Estimates for ideal, clean interfaces

* CuAu (101)/Nb2O5 (111) (B-type pentoxide structure) interface: estimated r2SCAN+rVV10 (remark: this method failed a lab check: a work of adhesion's change between two substrates) work of interfacial separation per unit area 0.7 J m⁻²